Surrogate-model predictions

| formula | functional | remark | interfacial work of separation [J m-2] |
|---|---|---|---|
| orthorhombic Cu<sub>2</sub>SnTe<sub>3</sub>(010) deposited on tetragonal K<sub>2</sub>UO<sub>4</sub>(001) | ML-predicted r2SCAN+rVV10 | this method failed a lab check: work of separation | 0.26 |
| Fd-3m Bi2Ir2O7(110) on I4/m Ti5Te4(100) | ML-predicted r2SCAN+rVV10 | - | 2.77 |
| Fm-3m ZrN(100) on P4/nmm BiOF(001) | ML-predicted r2SCAN+rVV10 | this method failed a lab check: work of separation | 1.21 |
| Pm-3m NbIr3(100) on Fm-3m TaN(100) | ML-predicted r2SCAN+rVV10 | - | 4.41 |
| Pm-3m NbIr3(100) on Fd-3m LaMg2(100) | ML-predicted r2SCAN+rVV10 | - | 3.97 |
| C2/m TaAs2(20-1) on Fddd RuAl2(111) | ML-predicted r2SCAN+rVV10 | this method failed a lab check: work of separation | 2.03 |
| tetragonal CoSn<sub>2</sub>(100) deposited on cubic YIr<sub>2</sub>(111) | ML-predicted r2SCAN+rVV10 | - | 2.97 |
| B2 PrMg(100) deposited on cubic ZrIr<sub>3</sub>(111) | ML-predicted r2SCAN+rVV10 | - | 3.46 |
| cubic YPd<sub>3</sub>(111) deposited on C40 NbGe<sub>2</sub>(0001) | ML-predicted r2SCAN+rVV10 | - | 3.1 |
| tetragonal Y<sub>2</sub>BiO<sub>2</sub>(103) deposited on fcc Al(100) | ML-predicted r2SCAN+rVV10 | - | 1.16 |
| rhombohedral LiPb(01-12) deposited on orthorhombic Si<sub>2</sub>N<sub>2</sub>O(100) | ML-predicted r2SCAN+rVV10 | this method failed a lab check: work of separation | 2.23 |
| NiGe(111) (MnP type)/Ru(0001) interface | ML-predicted r2SCAN+rVV10 | this method has passed no lab check, and failed one on pairs that react | 3.89 |
| cubic Ca(100) deposited on cubic Ir(110) | ML-predicted r2SCAN+rVV10 | - | 3.61 |
| trigonal Cs<sub>2</sub>PtC<sub>2</sub>(10-10) deposited on orthorhombic CaTiO<sub>3</sub>(001) | ML-predicted r2SCAN+rVV10 | - | 0.5 |
| rhombohedral RbTmO<sub>2</sub>(0001) deposited on orthorhombic TlF(001) | ML-predicted r2SCAN+rVV10 | - | 0.31 |
| NaCl-type ThGe(100) deposited on cubic PrB<sub>6</sub>(111) | ML-predicted r2SCAN+rVV10 | - | 1.65 |
| rhombohedral Bi(01-12) deposited on orthorhombic ZnSb(010) | ML-predicted r2SCAN+rVV10 | this method failed a lab check: work of separation | 0.65 |
| F-43m InAs(110) on I-42d AgInSe2(101) | ML-predicted r2SCAN+rVV10 | - | 0.67 |
| cubic Ti<sub>2</sub>C(100) deposited on cubic GaSb(100) | ML-predicted r2SCAN+rVV10 | this method failed a lab check: work of separation | 2.15 |
| cubic YMg(100) deposited on β′-NbRu(110) | ML-predicted r2SCAN+rVV10 | - | 3.05 |
| delafossite PtCoO<sub>2</sub>(11-20) deposited on orthorhombic RuSb<sub>2</sub>(101) | ML-predicted r2SCAN+rVV10 | this method failed a lab check: work of separation | 1.9 |
| P-62m Pt2Ge(10-10) on Cmcm La3TaO7(100) | ML-predicted r2SCAN+rVV10 | this method failed a lab check: work of separation | 0.94 |
| fcc Rh(100) deposited on rhombohedral Ba<sub>3</sub>As<sub>2</sub>O<sub>8</sub>(01-12) | ML-predicted r2SCAN+rVV10 | this method failed a lab check: work of separation | 0.96 |
| BaO-terminated BaSnO<sub>3</sub>(001) (cubic perovskite type)/RuAl(110) interface | ML-predicted r2SCAN+rVV10 | this method failed a lab check: a work of adhesion's change between two substrates | 0.73 |